Estimates, from a fitted model

Columns: ML-estimated band gap [eV]; ML-estimated hardness H [GPa]; ML-estimated enthalpy of formation [eV/atom]
Mn0.33Ti0.67O2 = 2.0 9.7 -2.80
Rb0.7K2.3GdAs2S8 = 2.3 1.21 -1.06
YCoO2.94S0.06 = 1.6 11.5 -2.66
Cu2Ga0.04Ge0.96Se3 = 1.1 2.54 -0.30
K2BaSiSe3O = 3.4 1.60 -1.81
RbErCdSe3 = 2.5 1.40 -1.53
Ge0.69In0.31P = 1.1 4.61 -0.17
CsMgAs = 1.3 2.26 -0.80